Estimated by a model fitted to DFT

[ML-predicted r²SCAN+rVV10] YH₂(111) [Fm3̄m] grown on PrB₆(111) [Pm3̄m]: work of separation = 1.6 J/m²
[ML-predicted r²SCAN+rVV10] Pt(001)/N-terminated Ta₂N(1̄21̄1) (ε-Fe2N structure) stack (remark: this method has passed no lab check, and failed one on pairs that react): work of separation = 4.5 J/m²
[ML-predicted r²SCAN+rVV10] P63/mcm Ta5N6(0001) on P-62m TaN(10-10): work of separation = 3.5 J/m²
[ML-predicted r²SCAN+rVV10] Ti₂AlC(0001) [P6₃/mmc] grown on PtSi(100) [Pnma]: work of separation = 4.5 J/m²
[ML-predicted r²SCAN+rVV10] PtIn₂(110) [Fm3̄m] grown on CuInSe₂(110) [I4̄2d] (remark: this method failed a lab check: work of separation): work of separation = 1 J/m²
[ML-predicted r²SCAN+rVV10] MoSi₂(110) [I4/mmm] grown on TaS₂(0001) [P6₃/mmc]: work of separation = 1.4 J/m²
[ML-predicted r²SCAN+rVV10] Na₂Se(111) [Fm3̄m] grown on CaSnO₃(010) [Pnma]: work of separation = 1.1 J/m²
[ML-predicted r²SCAN+rVV10] Y(0001)/BaO-terminated BaZrO₃(001) (cubic perovskite structure) stack (remark: this method failed a lab check: a work of adhesion's change between two substrates): work of separation = 1.3 J/m²
[ML-predicted r²SCAN+rVV10] Nb₂C(011) [Pnma] grown on Mg(101̄1) [P6₃/mmc]: work of separation = 2.4 J/m²
[ML-predicted r²SCAN+rVV10] Mg(0001)/Mo₂N(101) (anti-anatase structure) stack (remark: this method has passed no lab check, and failed one on pairs that react): work of separation = 2.5 J/m²
[ML-predicted r²SCAN+rVV10] ZnAl₂Se₄(100) [I4̄] grown on Cu₂ZnSnSe₄(100) [I4̄]: work of separation = 1.6 J/m²
[ML-predicted r²SCAN+rVV10] K₂Te(110) [Fm3̄m] grown on CsPbBr₃(010) [Pnma]: work of separation = 0.6 J/m²
[ML-predicted r²SCAN+rVV10] P63/mmc Mg(10-11) on Cmcm HfTe5(010): work of separation = 0.8 J/m²
[ML-predicted r²SCAN+rVV10] Nb₃Au(110) [Pm3̄n] grown on MoC(101̄0) [P6̄m2]: work of separation = 5.7 J/m²
[ML-predicted r²SCAN+rVV10] NaBr(110) [Fm3̄m] grown on AgI(110) [F4̄3m]: work of separation = 0.2 J/m²
[ML-predicted r²SCAN+rVV10] TiRu(100) [Pm3̄m] grown on Sc₃InN(100) [Pm3̄m]: work of separation = 5.1 J/m²